Estimates, from a fitted model

# ML-estimated highest phonon frequency [wavenumbers]; ML-estimated bulk modulus [GPa]; ML-estimated thermal conductivity λ [W/(m K)]; ML-estimated elastic modulus [GPa]
NiN2 is 1133, 208, 31.9, 315
EuMnS3 is 359, 66, 1.54, 79
Na2Ni(CrO4)2 is 921, 46.6, 2.69, 64
LaFeN3 is 821, 150, 7.7, 176
Li2TeCl6 (Fm-3m, #225) is 334, 20.9, 0.73, 25.0
Ag2FeSiSe4 (I-42m) is 400, 55, 0.58, 44.9
Ca2YbNbO6 is 774, 146, 2.69, 198
GaFeS4 is 457, 44.4, 4.43, 75
Cr1.8Co0.2SiO4 is 961, 132, 3.46, 184
CsTaGe3O9 is 990, 71, 2.04, 101
Sm0.06Yb0.24Co4Sb12 is 268, 94, 5.3, 142
Co2SBr2O3 is 999, 27.2, 2.52, 39.0
Ge2CuCl is 285, 45.3, 2.37, 52
Al0.01GeC0.99 is 789, 186, 318, 352
MnIr0.6Pt0.4O3 is 670, 196, 5.8, 167
Rb2PtBr6 (Fm-3m, #225) is 238, 13.8, 0.65, 17.9